# A fitted model's guesses for known or invented materials

According to ML-r2SCAN+U, Li3TiV2O6 (space group P-1) has a predicted volume deformation potential of the band gap a_V of 1.32 eV. At the ML-DFT-r2SCAN level, Ca4Zr3O10 (space group P2/m) shows a predicted volume deformation potential of the band gap a_V of -0.82 eV. At the ML-r2SCAN+U level, FeAs3Pd3O12 (space group R3) shows a predicted volume deformation potential of the band gap a_V of -1.33 eV. At the ML-r2SCAN+U level, La3In5FeB9O27 (space group P2) shows a predicted volume deformation potential of the band gap a_V of -2.67 eV. According to ML-DFT-r2SCAN, BaYMgSbO6 (space group F-43m) has a predicted volume deformation potential of the band gap a_V of -9.46 eV. At the ML-DFT-r2SCAN level, CoTiF6 (space group Fdd2) shows a predicted volume deformation potential of the band gap a_V of 1.28 eV. At the ML-r2SCAN+U level, La2MoO5 (space group P2_1/c) shows a predicted volume deformation potential of the band gap a_V of 0.86 eV. According to ML-DFT-r2SCAN, BInS2 (space group R-3m) has a predicted volume deformation potential of the band gap a_V of 2.46 eV. At the ML-DFT-r2SCAN level, K3ThF7 (space group Cm) shows a predicted volume deformation potential of the band gap a_V of -2.96 eV. According to ML-r2SCAN+U, AgCoCa2F8 (space group C2/m) has a predicted volume deformation potential of the band gap a_V of 0.77 eV. At the ML-r2SCAN+U level, Sb25FeO40 (space group P23) shows a predicted volume deformation potential of the band gap a_V of 0.86 eV. According to ML-DFT-r2SCAN, CuAlTeSe (space group I2_12_12_1) has a predicted volume deformation potential of the band gap a_V of -2.92 eV. At the ML-DFT-r2SCAN level, Ca2ZrO4 (space group Pbam) shows a predicted volume deformation potential of the band gap a_V of -0.65 eV. According to ML-DFT-r2SCAN, CsCrTe2 (space group Cm) has a predicted volume deformation potential of the band gap a_V of -0.19 eV. According to ML-r2SCAN+U, MnTcO4 (space group P2/c) has a predicted volume deformation potential of the band gap a_V of 2.22 eV. According to ML-DFT-r2SCAN, Zr2N2Se (space group P-3m1) has a predicted volume deformation potential of the band gap a_V of -0.12 eV. According to ML-r2SCAN+U, Cs2NaScF6 (space group P321) has a predicted volume deformation potential of the band gap a_V of -2.17 eV. At the ML-DFT-r2SCAN level, Ca5Ce2P6 (space group P2_1) shows a predicted volume deformation potential of the band gap a_V of 0.01 eV. According to ML-r2SCAN+rVV10, Sr5Sn3Ge2As4P6 (space group P3) has a predicted volume deformation potential of the band gap a_V of -1.85 eV. At the ML-r2SCAN+U level, Sr2MnGeO6 (space group P-1) shows a predicted volume deformation potential of the band gap a_V of -6.27 eV. At the ML-r2SCAN+U level, triclinic bismuth nickelate shows a predicted volume deformation potential of the band gap a_V of 2.20 eV. According to ML-DFT-r2SCAN, SrBi2HfO6 (space group R3) has a predicted volume deformation potential of the band gap a_V of 0.75 eV. At the ML-DFT-r2SCAN level, Ba3ScRu2O9 (space group P63/mmc) shows a predicted volume deformation potential of the band gap a_V of 0.45 eV. At the ML-r2SCAN+U level, CaAcV2O6 (space group Pm) shows a predicted volume deformation potential of the band gap a_V of 2.43 eV. According to ML-DFT-r2SCAN, AgZn2AlS4 (space group I-42m) has a predicted volume deformation potential of the band gap a_V of -4.31 eV. According to ML-DFT-r2SCAN, KPO2N2H4 (space group P43212) has a predicted volume deformation potential of the band gap a_V of -4.24 eV. At the ML-DFT-r2SCAN level, Sr4AlFeBi2O12 (space group Pmn2_1) shows a predicted volume deformation potential of the band gap a_V of -2.30 eV. According to ML-r2SCAN+rVV10, LiZn2Ga5Ag4Se4S8 (space group Cm) has a predicted volume deformation potential of the band gap a_V of -3.02 eV. According to ML-r2SCAN+U, Yb(SO4)F (space group C2/c) has a predicted volume deformation potential of the band gap a_V of -1.96 eV. According to ML-DFT-r2SCAN, aluminate sodalite Ca4Al6O12Te has a predicted volume deformation potential of the band gap a_V of -5.77 eV. According to ML-DFT-r2SCAN, K11Mg2Cu3P30 (space group P2_1) has a predicted volume deformation potential of the band gap a_V of 0.59 eV.